Surrogate-model predictions

Q: What does ML-estimated HSE06 give for Ga interstitial in charge state +3 in Si2N2O (orthorhombic)?
A: The migration barrier is 0.72 eV.

Q: What does ML-predicted r2SCAN give for Fe_Hf–V_Hf pair carrying total charge -5 in monoclinic HfO2?
A: The migration barrier is 2.43 eV.